ML-r2SCAN gives CuMoO₄ in Cmcm a mean electron mass of 9.5 m_e. ML-r2SCAN+U predicts that Ni₆O₈Ti in P1 has a mean electron mass of 6.3 m_e. ML-r2SCAN predicts that CaCu₂Ga₂Se₃Te in C2/c has a mean electron mass of 0.213 m_e. ML-r2SCAN gives GaGd₂Ge₃Li₂NaO₁₂ in P-1 a mean electron mass of 0.48 m_e.